{"compound": "Li2PtO2", "space_group": "Ibam", "system": "(121) surface", "method": "ML-r2SCAN+rVV10", "γ_surf [J m⁻²]": 1.07}
{"compound": "Bi10Sc2K3P", "space_group": "P4/nbm", "method": "ML-r2SCAN+rVV10", "ħω_p [eV]": 4.15}
{"compound": "monolayer BiOBr on Re(0001)", "method": "ML-r2SCAN+rVV10", "work of adhesion W_adh for rigid separation [J m⁻²]": 0.57}
{"compound": "Ni2Ge contact to β-Ga2O3 (-201)", "method": "ML-r2SCAN meta-GGA", "energy per unit interface area [J m⁻²]": 1.55}
{"compound": "ThHfTi2CoPd11", "space_group": "Amm2", "method": "ML-r2SCAN meta-GGA", "incompressibility [GPa]": 174}
{"compound": "MgCoS(010) surface", "space_group": "Pbca", "method": "ML-r2SCAN meta-GGA", "electron work function [eV]": 3.77}
{"compound": "Co3Ba gate electrode on ZrO2, with 2 interfacial O atoms per nm²", "method": "ML-r2SCAN meta-GGA", "remark": "a learned potential made the glass", "work of adhesion Wad for rigid separation [J m⁻²]": 2.32}
{"compound": "AuNi8", "space_group": "I4/mmm", "method": "ML-r2SCAN meta-GGA", "incompressibility [GPa]": 205}
{"compound": "Nb2Ta6ZrN6", "space_group": "I-4", "method": "ML-r2SCAN meta-GGA", "estimated E_gap [eV]": 0.00}
{"compound": "RbPt2S3", "space_group": "R-3m", "method": "ML-r2SCAN+rVV10", "hole mass [mₑ]": 2.01}
{"compound": "Sn4RhIr", "space_group": "I4/mcm", "method": "ML-r2SCAN meta-GGA", "ħω_p [eV]": 3.99}
{"compound": "YSbSe3", "space_group": "P21/m", "system": "interstitial H (H_i), growth conditions giving the lowest defect formation energy", "method": "ML-r2SCAN+rVV10 with HSE06 band edges", "remark": "further charges may be stable", "formation energy for EF in the middle of the band gap [eV]": 1.49}